Compound & Space group & Case & Theory & Result \\
\hline
AlInF4 & P21/c & - & ML-DFT (r2SCAN) & hole effective mass mh* 2.23 m0 \\
PtGe2 on a diamond (001) substrate & - & - & ML-DFT (r2SCAN) & interfacial energy γ 4.11 J/m^2 \\
AlBe2MgCuO5 & R3m & paired Mg-on-Al and Al-on-Mg antisites, charge: 0 & ML-DFT (r2SCAN) & formation energy of a pair of neighbouring anti-site defects 0.01 eV \\
BaSe4O9 & C2/c & (001) slab & ML-DFT (r2SCAN) & specific surface energy 0.22 J/m^2 \\